Estimates for ideal, clean interfaces

With estimated r2SCAN+rVV10, we obtain for Sc5Ge3(10-10) [P6_3/mcm] on a Pd20Te7(01-12) [R-3] substrate an ideal work of separation of 3.4 J m-2. With estimated r2SCAN+rVV10, we obtain for Fm-3m Ir(110) on Fm-3m Cu(110) an ideal work of separation of 4.2 J m-2. With estimated r2SCAN+rVV10, we obtain for YNi2(100) [Fd-3m] on a CaCd2P2(0001) [P-3m1] substrate (remark: this method failed a lab check: work of separation) an ideal work of separation of 2.1 J m-2. Calculations on ScB2(11-20) [P6/mmm] on a SiO2(001) [I-42d] substrate with estimated r2SCAN+rVV10 (remark: this method failed a lab check: work of separation) yield an ideal work of separation of 2.7 J m-2.